Wherever a method is named below, the value is a machine-learned estimate of what it would give, not a calculation or measurement. Some random noise has been added.

Within estimated DFT-r2SCAN, the dopant segregation energy for the Zr interstitial at the Y (hcp)/Si(110) interface (remark: an idealized interface) comes to about -3.72 eV.
With estimated DFT-r2SCAN, the segregation energy (energy change on moving the dopant from inside the semiconductor to its most stable interface site) for C occupying one Si site at the junction of ScGe and SiGe(100) (remark: an idealized interface) is 0.0 eV.
Our estimated DFT-r2SCAN estimate of the minimum segregation energy (interface minus semiconductor interior, at the most favourable site) for a single N interstitial at the interface between a-Si0.9Ge0.1O2 and Si(100) (remark: an idealized interface; a learned potential made the glass) is -2.89 eV.
Property: interfacial dopant segregation energy; system: interstitial Ti placed at the NbCr2-on-Si(100) interface (remark: an idealized interface); estimated DFT-r2SCAN value: -2.22 eV.
If you need the bulk-to-interface transfer energy (dopant energy at the best interface site minus that in the semiconductor) for substitutional B at the junction of Cd (hcp) and Si(100) (remark: an idealized interface), estimated DFT-r2SCAN gives -0.07 eV.
We consider an interface between YSi and Ge(110) containing As on a host lattice site (remark: an idealized interface), for which the estimated DFT-r2SCAN energy of segregation (dopant at the optimal interface site minus dopant in the semiconductor) is -1.1 eV.
For the Co/Ge(110) heterointerface hosting substitutional B on the Ge site (remark: an idealized interface), estimated DFT-r2SCAN gives the segregation energy (best interface site versus semiconductor bulk, negative values favour pile-up) as -1.25 eV.
According to estimated DFT-r2SCAN, the best-site segregation energy (interface minus semiconductor interior) for an extra Zr atom between lattice sites at the interface between Os (hcp) and Si(110) (remark: an idealized interface) equals about -2.7 eV.
Based on estimated DFT-r2SCAN, the interfacial dopant segregation energy for As on a host lattice site at the interface of Ge(111) with an overlayer of NiGe (remark: an idealized interface) is estimated at about -0.6 eV.
We report the estimated DFT-r2SCAN segregation energy (minimum dopant energy over interface sites minus its energy within the semiconductor) for interstitial Pd at the Ge(100) face beneath a layer of Os (hcp) (remark: an idealized interface) as -1.7 eV.
For the Mn_i defect at the boundary between Si(111) and a film of La (fcc) (remark: an idealized interface), estimated DFT-r2SCAN gives the minimum segregation energy (interface minus semiconductor interior, at the most favourable site) as about -1.9 eV.
